{"compound": "BaGeSi3O9", "space_group": "P-6c2", "system": "(10-11) surface, from the bulk band edges", "method": "ML-hybrid DFT (HSE06)", "ionization energy [eV]": 8.16}
{"compound": "NH4LiZnBr4", "space_group": "Pna21", "method": "ML-DFT-PBEsol", "estimated band gap [eV]": 3.66}
{"compound": "interface of β-Al0.5In0.25Ga1.25O3 with β-Ga1.5Al0.5O3 grown on β-Al0.5In0.25Ga1.25O3(010)", "method": "an ML model of a dielectric-dependent hybrid + SOC", "remark": "this method failed a lab check", "Ec(β-Al0.5Ga1.5O3) - Ec(β-Al0.5In0.25Ga1.25O3) [eV]": 0.23}
{"compound": "ScTi4In10Pt3", "space_group": "P4mm", "method": "ML-DFT (r2SCAN)", "ΔEf [eV/atom]": -0.47}
{"compound": "ErSi on Ga2AsSb(001)", "method": "ML-DFT (r2SCAN)", "γ_int [J m⁻²]": -0.11}
{"compound": "BrOF3", "space_group": "P62", "method": "ML-GW (G0W0 from r2SCAN)", "estimated band gap [eV]": 7.27}
{"compound": "InS", "space_group": "P42/m", "method": "ML-r2SCAN+rVV10", "modulus of rigidity (G) [GPa]": 11.0}
{"compound": "BaAu2NbS4(010) surface", "space_group": "I222", "system": "from the bulk band edges", "method": "ML-hybrid DFT (HSE06)", "ionization energy [eV]": 5.36}